Compound & Space group & Method & Bulk modulus [GPa] \\
\hline
orthorhombic ErSc$_2$Te & Cmcm, #63 & ML-r2SCAN & 67 \\
LiCuCdO4 & C2/m & ML-r2SCAN & 87 \\
orthorhombic C$_{18}$H$_{12}$ClCd$_2$N$_4$O$_2$ & Ama2, #40 & ML-r2SCAN+rVV10 & 18.9 \\
tetragonal Ca$_4$P$_2$Te & I$\bar{4}$2d, #122 & ML-r2SCAN & 46.2 \\
tetragonal Ag$_2$Cu & I4/mmm, #139 & ML-LDA & 142 \\
rhombohedral Be$_9$Co$_3$B$_8$ & R$\bar{3}$c, #167 & ML-PBEsol & 194 \\
tetragonal Ca$_3$Ag$_4$In & P4/mmm, #123 & ML-r2SCAN & 47.6 \\
orthorhombic TaRe$_7$SiMo$_{21}$C$_{28}$ & C222$_1$, #20 & ML-r2SCAN & 353 \\
monoclinic Cs$_2$Tl$_2$SnHgSe$_4$ & P2/c, #13 & ML-r2SCAN+rVV10 & 16.9 \\
cubic CuZr$_2$S$_4$ & Fd$\bar{3}$m, #227 & ML-r2SCAN+rVV10 & 98 \\
monoclinic Ir$_3$Ga$_2$Si$_4$ & C2/m, #12 & ML-r2SCAN & 179 \\
monoclinic Y$_4$AuTeS$_2$ & P2/m, #10 & ML-r2SCAN & 78 \\
hexagonal CoZr$_3$ & P$\bar{6}$m2, #187 & ML-r2SCAN+rVV10 & 112 \\
orthorhombic Mg$_2$Ir$_5$Ru$_2$P & Immm, #71 & ML-r2SCAN & 244 \\
trigonal ordered CdTe$_{0.5}$Se$_{0.5}$ & P3m1, #156 & ML-r2SCAN+rVV10 & 47.0 \\
MgSnF6 & R-3 & ML-r2SCAN+rVV10 & 30.7 \\